Formula; Space group; Method; Result
Te₆Cd₅Bi; Immm; ML-r2SCAN meta-GGA; ħω_p 3.0 eV
TiPd₅Zn₂; I4/mmm; ML-r2SCAN meta-GGA; ħω_p 3.1 eV
Er₂Ni₂₁B₆; Fm3̄m; ML-r2SCAN meta-GGA; ħω_p 2.8 eV
Sc₁₂Sr₅Al; Immm; ML-r2SCAN meta-GGA; plasma energy ħω_p (r2SCAN) 1.3 eV
Ag2Au3Zn; P4mm; ML-r2SCAN meta-GGA; ħω_p 8.0 eV
Y2Ga3; R-3m; ML-r2SCAN meta-GGA; ħω_p 3.7 eV
Sc8Ti; I4/mmm; ML-r2SCAN meta-GGA; ħω_p 1.9 eV
Y₆ErMg₂₅Au; P4/mmm; ML-r2SCAN meta-GGA; ħω_p 3.3 eV
LaNi₄As₂; R3̄m; ML-r2SCAN meta-GGA; ħω_p 3.8 eV
Sr₂Mg₆Ge₃; P6̄2m; ML-r2SCAN meta-GGA; ħω_p 2.4 eV
Mg₂Ir₅SiB₂; P4/mbm; ML-r2SCAN meta-GGA; ħω_p 3.8 eV
Ca2Ni3RhGe4; P-4m2; ML-r2SCAN meta-GGA; ħω_p 4.4 eV
WPdAl₂; P4/nmm; ML-r2SCAN meta-GGA; ħω_p 4.1 eV
ordered Mg₀.₂₅Zn₀.₇₅Pt; I4/mmm; ML-r2SCAN meta-GGA; ħω_p 6.9 eV
Zr₃Mn₂In₃; P6̄2m; ML-r2SCAN meta-GGA; ħω_p 3.2 eV
TaW5Mo6; Immm; ML-r2SCAN meta-GGA; ħω_p 6.9 eV
Y3Co4CuGe8; Cmcm; ML-r2SCAN meta-GGA; ħω_p 3.4 eV
Ti3Ni2Pt4; C2/m; ML-r2SCAN meta-GGA; ħω_p 3.0 eV
MgZn₇In₇Cu₃₂Ge; P4/n; ML-r2SCAN meta-GGA; ħω_p 6.0 eV
WNi₃Cu₂; Pmc2₁; ML-r2SCAN meta-GGA; ħω_p 3.5 eV
NdGaTe2; Pmc21; ML-r²SCAN+rVV10; ħω_p 1.0 eV
ZrV₃C₄; Pm3̄m; ML-r²SCAN, from the Fermi surface; ⟨ħω_p⟩ 4.6 eV
Sr₂Pd₄GeAs₃; P4̄m2; ML-r2SCAN meta-GGA; ħω_p 4.3 eV